Machine-learning estimates, not calculations

cubic NdCd (100)/tetragonal Ti5Se4 (110) interface by estimated r²SCAN+rVV10 → work of separation 1.69 J/m²
I4/mmm In(101) on P-6m2 TaN(10-10) by estimated r²SCAN+rVV10 → work of separation 1.08 J/m²
cubic YPt3 (111)/hexagonal TaS2 (0001) interface by estimated r²SCAN+rVV10 → work of separation 1.99 J/m²
rhombohedral Ti2O3 (0001)/hexagonal Ti3AlC2 (0001) interface by estimated r²SCAN+rVV10 → work of separation 3.32 J/m²
I4/mmm ZrAl3(001) on P63/mmc Ru2B3(10-12) by estimated r²SCAN+rVV10 → work of separation 4.22 J/m²
I4/mcm Ba3SiO5(112) on Pnma Ca2Si(011) by estimated r²SCAN+rVV10 → work of separation 1.6 J/m²
cubic Sr3SnO (110)/trigonal TiTe2 (0001) interface by estimated r²SCAN+rVV10 → work of separation 0.98 J/m²
orthorhombic YGe (111)/rhombohedral SrZrN2 (10-14) interface by estimated r²SCAN+rVV10 (remark: this method failed a lab check: work of separation) → work of separation 1.15 J/m²
TaN-terminated ε-TaN-type TaN (11−21)–Na (110) interface by estimated r²SCAN+rVV10 (remark: this method has passed no lab check, and failed one on pairs that react) → work of separation 1.19 J/m²
hexagonal Re (10-10)/tetragonal Ta2Si (101) interface by estimated r²SCAN+rVV10 → work of separation 5.13 J/m²
monoclinic Nb2O5 (100)/tetragonal Ba2ZrO4 (110) interface by estimated r²SCAN+rVV10 → work of separation 1.21 J/m²
tetragonal MoSi2 (001)/cubic Ag (100) interface by estimated r²SCAN+rVV10 → work of separation 2.23 J/m²